## TlGa(SeO4)2 in P-1
ML-hybrid DFT (HSE06) results
predicted VBM–CBM gap: 4.70 eV

## Y6Lu2TeSe3S6 in No. 148
ML-hybrid DFT (HSE06) results
predicted VBM–CBM gap: 0.00 eV